Rough figures, taken from calculations and perturbed at random

compound & case & functional & fixed-charge binding energy (q = +1) [eV] \\
\hline
cubic Y2O3 & Ca_Y-F_O complex & approximate HSE06 & 0.43 \\